Surrogate-model predictions

rhombohedral Ba₃As₂O₈(011̄2) on an ilmenite-type calcium stannate (101̄4) substrate | surrogate r2SCAN+rVV10 | work of separation: 1.11 J/m²
hexagonal holmium(101̄0) on a hexagonal palladium silicide (112̄1) substrate | surrogate r2SCAN+rVV10 | work of separation: 3.29 J/m²
orthorhombic scandium monogermanide (111) on a bcc niobium(100) substrate | surrogate r2SCAN+rVV10 | work of separation: 2.88 J/m²
Al3Sc(111) on OsB2(210) (ruthenium diboride structure) | surrogate r2SCAN+rVV10 (remark: this method has passed no lab check, and failed one on pairs that react) | work of separation: 2.97 J/m²
B2 TiTc(110) on a cubic LuRh₂(100) substrate | surrogate r2SCAN+rVV10 | work of separation: 4.13 J/m²
antifluorite diiridium phosphide (100) on a titanium disilicide (010) (Cmcm) substrate | surrogate r2SCAN+rVV10 | work of separation: 5.61 J/m²
orthorhombic CaTi₂O₄(021) on a hexagonal indium nitride (101̄0) substrate | surrogate r2SCAN+rVV10 (remark: this method failed a lab check: work of separation) | work of separation: 2.73 J/m²
cubic LaRh₂(111) on a tetragonal manganese aluminum (001) substrate | surrogate r2SCAN+rVV10 | work of separation: 3.04 J/m²